Zr₂Cu/indium phosphide (110) interface
functional: ML-r2SCAN
interfacial energy: -1.47 J/m2

MgIn/6H-SiC (000-1) interface
functional: ML-r2SCAN
interfacial energy: 1.46 J/m2